Q: What does ML-r²SCAN+rVV10 give for PtVLaS6 (space group P-1, #2)?
A: The E_f is -1.11 eV/atom.

Task: estimate the ML-r²SCAN+rVV10 result for the calcium pentafluoroaluminate (100) surface (space group P2_1/c, #14).
Answer: IP 8.93 eV

Task: estimate the ML-r²SCAN result for the LiZnRhF6 (100) surface (space group P4_2nm, #102).
Answer: surface energy σ 0.76 J/m^2

Q: What does ML-HSE06 give for K2LaBiS4 (space group P2/m, #10)?
A: The estimated energy gap is 2.79 eV.

Task: estimate the ML-r²SCAN result for crystalline Mo3Rh on an a-HfO2 substrate, with 7 interfacial O atoms per nm² (remark: a learned potential made the glass; this method failed a lab check).
Answer: EWF 4.74 eV

Q: What does ML-r²SCAN+rVV10 give for K3Rb3CdH8 (space group P2_1/m, #11) (remark: without LO-TO splitting)?
A: The maximum zone-center phonon frequency (no LO-TO splitting) is 1297 cm-1.

Task: estimate the ML-r²SCAN result for SrScV3SiB4 (space group Amm2, #38).
Answer: B0 128 GPa

Task: estimate the ML-r²SCAN+rVV10 result for the Ti2CCl2/1L-SnO contact.
Answer: Wad (unrelaxed) 0.19 J/m^2

Q: What does ML-r²SCAN give for a neutral arsenic vacancy (V(As)) in Sr3MoAs4 (space group Pbca, #61) (As-rich)?
A: The E_form is 2.36 eV.

Task: estimate the ML-r²SCAN result for Ga and La on each other's sites in La5PtGa2 (space group Pbam, #55) (charge: 0).
Answer: total energy change on exchanging the positions of two nearby atoms 2.01 eV

Task: estimate the ML-r²SCAN+rVV10 with HSE06 band edges result for molybdenum disilicide (001) (I4/mmm) on a lanthanum aluminate (0001) (R-3c) substrate (remark: this method failed a lab check).
Answer: electron barrier height 1.04 eV

Task: estimate the ML-r²SCAN+rVV10 with HSE06 band edges result for sodium chloride (100) (Fm-3m)/zirconium silicate (100) (I4_1/amd).
Answer: valence-band offset (NaCl minus ZrSiO4) 0.46 eV

Q: What does ML-DD-RSH-CAM give for Se vacancy in BiIrSe (space group P213) (remark: further charges may be stable)?
A: The (+/0) donor level above the valence band is 0.30 eV.

Task: estimate the ML-r²SCAN on a learned potential's paths result for cobalt interstitial migration in Co3Ni (space group Pmma, #51) (path: the easiest).
Answer: migration barrier 0.31 eV

Task: estimate the ML-r²SCAN+rVV10 result for Sr3MgSc2Cd2Bi4Sb2 (space group Cc) (at 300 K).
Answer: lattice thermal conductivity κ_pure of isotopically pure material 1.01 W/mK

Q: What does ML-r²SCAN give for Sc3Ag2In (space group Cmmm, #65)?
A: The E_f is -0.35 eV/atom.

Q: What does ML-r²SCAN give for Nd3Si2S8Br (space group C2/c, #15) (remark: without LO-TO splitting)?
A: The maximum zone-center phonon frequency (no LO-TO splitting) is 576 cm-1.

Q: What does ML-HSE06 give for CsCaGa4AsO10 (space group P2_1/c, #14)?
A: The estimated energy gap is 4.59 eV.

Task: estimate the ML-r²SCAN with HSE06 band edges result for a substitutional tellurium impurity at the arsenic site (Te(As)) in Ca5Ga2As6 (space group Pbam, #55) (in the growth that favours it most) (remark: further charges may be stable).
Answer: ΔHf (EF = E_VBM + Eg/2) 0.99 eV

Task: estimate the ML-r²SCAN result for Na and Pd on each other's sites in Na2PdO2 (space group Immm) (charge: 0).
Answer: total energy change on exchanging the positions of two nearby atoms 1.67 eV

Q: What does ML-r²SCAN+rVV10 give for amorphous S53Si42Ti5 oxide (remark: a learned potential made the glass)?
A: The tensile modulus is 51.9 GPa.

Q: What does ML-r²SCAN give for Y3W on amorphous Al2O3 (remark: a learned potential made the glass)?
A: The W_sep (unrelaxed) is 3.63 J/m^2.

Task: estimate the ML model of a dielectric-dependent hybrid+SOC result for the junction between Ba0.5Pb0.5TiO3 and yttrium indium oxide on a (001) LaAl0.75Ga0.25O3 substrate (remark: this method failed a lab check).
Answer: valence-band offset (Ba0.5Pb0.5TiO3 minus YInO3) 0.96 eV

Q: What does ML-r²SCAN give for Co81Mo12Sn7 metallic glass (remark: a learned potential made the glass)?
A: The mass density is 9.17 g/cm3.

Q: What does an ML model of the study of adsorption in HSE06 (starting from r²SCAN's structures) give for the lithium aluminum disulfide (110) surface (space group I-42d, #122)?
A: The energy of adsorption of CO from the Heyd–Scuseria–Ernzerhof (HSE06) functional is -0.37 eV.

Task: estimate the ML-r²SCAN result for the (211) surface of W2Ga (space group I4/mcm).
Answer: workfunction 4.63 eV

Task: estimate the ML-r²SCAN+rVV10 result for the beryllium monosulfide (10-10) surface (space group P6_3mc, #186).
Answer: IP 6.67 eV

Q: What does ML-r²SCAN give for Na3PO2 (space group P-3m1, #164)?
A: The E_f is -1.57 eV/atom.

Q: What does ML-r²SCAN give for the Au4InBiSb2 (211) surface (space group I4/mmm, #139)?
A: The surface energy σ is 0.50 J/m^2.

Task: estimate the ML model of a dielectric-dependent hybrid+SOC result for the junction between β-Al0.5In0.25Ga1.25O3 and β-Al0.75In0.25GaO3 on a (001) β-AlGaO3 substrate (remark: this method failed a lab check).
Answer: conduction-band offset (β-Al0.75In0.25GaO3 minus β-Al0.5In0.25Ga1.25O3) 0.27 eV

Q: What does ML-r²SCAN+rVV10 give for sodium lutetium sulfide (10-14) (R-3m)/arsenic(0001) (R-3m) (remark: this method failed a lab check)?
A: The work of interfacial separation is 0.40 J/m^2.

Q: What does ML-r²SCAN+rVV10 give for Y8BSb3Se3 (space group R-3m, #166)?
A: The E_f is -1.42 eV/atom.